Predictions of a model fitted to DFT for possibly hypothetical materials

In (101) on a shcherbinaite-structured V2O5 (001) substrate | ML-r2SCAN+rVV10 with HSE06 band edges | φBn 0.47 eV
AcH3 (Fm-3m), H vacancy | ML-hybrid DFT (HSE06) (remark: further charges may be stable) | (0/−1) charge transition level above the VBM 1.40 eV
In7V4Se14 (P3), (10-10) surface | ML-DFT (r2SCAN) | workfunction 4.80 eV
ordered Na0.2Li0.8H (R-3m, #166) | ML-DFT (r2SCAN) | E_form -0.38 eV/atom
Pt8Cu4Ge (I4/mmm, #139), (1 1 0) slab | ML-DFT (r2SCAN) | surface energy 1.68 J/m²
La4Ce3YSi12Au4 (I4/mmm, #139), (1 0 3) slab | ML-DFT (r2SCAN) | surface energy 1.11 J/m²
La6Ta6Os2Se5S16 (P2_1, #4) | ML-r2SCAN+rVV10 | predicted energy band gap 0.63 eV
In0.1875Ga0.8125As0.75Sb0.25/GaAs0.1875P0.8125 on GaAs(110) | ML-HSE06 + spin-orbit coupling (remark: this method failed a lab check) | band offset VBM(first layer) − VBM(second layer) 0.75 eV
a-(ZrO2)0.59(HfO2)0.41 | ML-r2SCAN+rVV10 (remark: a learned potential made the glass) | energy of formation ΔEf -3.69 eV/atom
Ti8CuAgO4 (Pmmn, #59) | ML-DFT (r2SCAN) | unscreened plasma frequency 2.14 eV
Cu2TaN3 (C2/m, #12), Ti_Ta defect | ML-r2SCAN with HSE06 band edges (remark: further charges may be stable) | (0/−1) charge transition level above the VBM 0.01 eV
a-(Bi2O3)0.78(La2O3)0.22 | ML-r2SCAN+rVV10 (remark: a learned potential made the glass) | Young modulus 43.0 GPa
a-Ge17Te23Se39S21 | an ML model of a learned potential | mass density (ρ) 4.08 g/cm³
niobium monosulfide (C2/m, #12) | ML-r2SCAN+U | compression modulus 138 GPa
In0.875Ga0.125As0.375P0.625/In0.9375Al0.0625As0.5P0.5 interface on a (001) InP substrate | ML-HSE06 + spin-orbit coupling (remark: this method failed a lab check) | band offset CBM(second layer) − CBM(first layer) 0.01 eV
Sn2Se (Pmmn, #59), V_Se^{0} defect, Se-rich | ML-DFT (r2SCAN) | E_f 1.90 eV
Al7O3N5 (R3m, #160) | ML-r2SCANh | static k value 7.7
Pd (100)/single-layer SnO junction | ML-r2SCAN+rVV10 with HSE06 band edges (remark: this method failed a lab check) | φBn 2.08 eV
InP0.5625Sb0.4375/AlAs0.375Sb0.625 on GaSb(001) | ML-HSE06 + spin-orbit coupling (remark: this method failed a lab check) | band offset CBM(second layer) − CBM(first layer) 0.66 eV
ordered Sr2PBr0.5Cl0.5 (P2/m, #10) | ML-r2SCAN+rVV10 | electron effective mass 0.46 m₀
HoCrC2 (Pnma, #62) | ML-r2SCAN, quasi-harmonic to first order | r²SCAN orientation-averaged coefficient of linear thermal expansion at 300 K 6.9 ppm/K
ordered Hf0.4Ti0.6PClO4 (P-1, #2) | ML-DFT (r2SCAN) | electronic dielectric constant 3.27
RbAuThTe3 (Cmcm, #63) | ML-HSE06+D3 | predicted energy band gap 1.65 eV
YSbO3Se (C2/m) | ML-r2SCAN+rVV10 | E_form -2.25 eV/atom
Cu host with Be solute at T = 550 K | ML-DFT (r2SCAN) | segregation free energy at grain boundaries (ΔF_seg) -0.40 eV
a-(Ta2O5)0.724(TiO2)0.276 | ML-r2SCAN+rVV10 (remark: a learned potential made the glass) | energy of formation ΔEf -3.07 eV/atom
Sc16Sb15Te (Im-3m, #229) | ML-r2SCAN+rVV10 | E_form -1.15 eV/atom
ordered MgScMo0.5W0.5 (Cmcm, #63) | ML-DFT (r2SCAN) | E_form 0.01 eV/atom
ordered LuAlSe2.25S0.75 (Pa-3, #205) | ML-r2SCAN and r2SCAN+rVV10 | electronic dielectric constant 5.91
fcc titanium, dilute V dopant | ML-DFT (r2SCAN) | dissolution energy from the elemental solute 0.33 eV
Lu3TaO7 (Cmcm, #63) | ML-DFT (r2SCAN) | E_form -3.67 eV/atom
K3GaSe3 (P6_3/m, #176), (10-10) slab | ML-DFT (r2SCAN) | ionization potential (IP) 4.05 eV